ML-r2SCAN with HSE06 band edges predicts that the V3B2/Si(100) metal-semiconductor junction, with segregated Cl (remark: this method failed a lab check) has an electron barrier height of 0.45 eV.

ML-r2SCAN with HSE06 band edges gives RhGa on InAlP2(110) (remark: this method failed a lab check) an electron barrier height of 1.10 eV.

ML-r2SCAN with HSE06 band edges gives the LaPt5/diamond(111) metal-semiconductor junction (remark: this method failed a lab check) an electron barrier height of 4.15 eV.

ML-r2SCAN with HSE06 band edges gives the ZrPd3/6H-SiC(0001) metal-semiconductor junction (remark: this method failed a lab check) an electron barrier height of 1.35 eV.

ML-r2SCAN with HSE06 band edges predicts that the W2B/InAlP2(110) metal-semiconductor junction (remark: this method failed a lab check) has an electron barrier height of 0.87 eV.

ML-r2SCAN with HSE06 band edges gives NbCr2 on Ge(110) (remark: this method failed a lab check) an electron barrier height of 0.52 eV.

ML-r2SCAN with HSE06 band edges predicts that the HfRh3/AlN(0001) metal-semiconductor junction (remark: this method failed a lab check) has an electron barrier height of 3.06 eV.

ML-r2SCAN with HSE06 band edges predicts that the LaRu2/AlN(0001) metal-semiconductor junction (remark: this method failed a lab check) has an electron barrier height of 2.65 eV.

ML-r2SCAN with HSE06 band edges gives the Pd3B/ZnS(001) metal-semiconductor junction (remark: this method failed a lab check) an electron barrier height of 1.49 eV.

ML-r2SCAN with HSE06 band edges predicts that the Pt7Cu/AlGaN2(000-1) metal-semiconductor junction (remark: this method failed a lab check) has an electron barrier height of 2.16 eV.

ML-r2SCAN with HSE06 band edges gives the TaAl3/ZnTe(110) metal-semiconductor junction (remark: this method failed a lab check) an electron barrier height of 0.98 eV.

ML-r2SCAN with HSE06 band edges gives AuGa2 on AlN(000-1) (remark: this method failed a lab check) an electron barrier height of 2.66 eV.

ML-r2SCAN with HSE06 band edges gives the YPd3/Si(111) metal-semiconductor junction, with segregated Y (remark: this method failed a lab check) an electron barrier height of 0.52 eV.

ML-r2SCAN with HSE06 band edges predicts that the YH2/GaN(0001) metal-semiconductor junction (remark: this method failed a lab check) has an electron barrier height of 0.46 eV.

ML-r2SCAN with HSE06 band edges gives the ScAg/AlGaSb2(001) metal-semiconductor junction (remark: this method failed a lab check) an electron barrier height of 0.23 eV.

ML-r2SCAN with HSE06 band edges predicts that the YB12/AlSb(001) metal-semiconductor junction (remark: this method failed a lab check) has an electron barrier height of 0.87 eV.

ML-r2SCAN with HSE06 band edges predicts that the LaSe/InAlP2(001) metal-semiconductor junction (remark: this method failed a lab check) has an electron barrier height of 1.16 eV.

ML-r2SCAN with HSE06 band edges predicts that the Ti3Au/3C-SiC(110) metal-semiconductor junction (remark: this method failed a lab check) has an electron barrier height of 0.31 eV.

ML-r2SCAN with HSE06 band edges gives ErAu2 on ZnS(001) (remark: this method failed a lab check; 4f levels left out) an electron barrier height of 0.76 eV.

ML-r2SCAN with HSE06 band edges gives Eu on 3C-SiC(110) (remark: this method failed a lab check) an electron barrier height of 0.65 eV.

ML-r2SCAN with HSE06 band edges gives the ZrPt3/CdS(10-10) metal-semiconductor junction (remark: this method failed a lab check) an electron barrier height of 0.25 eV.

ML-r2SCAN with HSE06 band edges gives the WC/AlGaN2(10-10) metal-semiconductor junction (remark: this method failed a lab check) an electron barrier height of 1.81 eV.

ML-r2SCAN with HSE06 band edges predicts that the Hf5Sn3/AlP(001) metal-semiconductor junction (remark: this method failed a lab check) has an electron barrier height of 0.54 eV.

ML-r2SCAN with HSE06 band edges gives the YRh/GaAs(100) metal-semiconductor junction (remark: this method failed a lab check) an electron barrier height of 0.32 eV.

ML-r2SCAN with HSE06 band edges gives the TiRe/Ge(110) metal-semiconductor junction (remark: this method failed a lab check) an electron barrier height of 0.49 eV.

ML-r2SCAN with HSE06 band edges gives the Hf5Ge3/In2AsP(001) metal-semiconductor junction (remark: this method failed a lab check) an electron barrier height of 0.01 eV.

ML-r2SCAN with HSE06 band edges gives the V2B3/AlGaN2(0001) metal-semiconductor junction (remark: this method failed a lab check) an electron barrier height of 1.98 eV.

ML-r2SCAN with HSE06 band edges predicts that PdSn on AlGaN2(10-10) (remark: this method failed a lab check) has an electron barrier height of 2.14 eV.

ML-r2SCAN with HSE06 band edges gives the NbPtSi/c-BN(110) metal-semiconductor junction (remark: this method failed a lab check) an electron barrier height of 2.98 eV.

ML-r2SCAN with HSE06 band edges gives the Co/AlGaN2(10-10) metal-semiconductor junction (remark: this method failed a lab check) an electron barrier height of 2.08 eV.

ML-r2SCAN with HSE06 band edges gives the Au2Pb/4H-SiC(000-1) metal-semiconductor junction (remark: this method failed a lab check) an electron barrier height of 1.40 eV.

ML-r2SCAN with HSE06 band edges predicts that the GdB6/AlGaN2(000-1) metal-semiconductor junction (remark: this method failed a lab check; 4f levels left out) has an electron barrier height of 1.48 eV.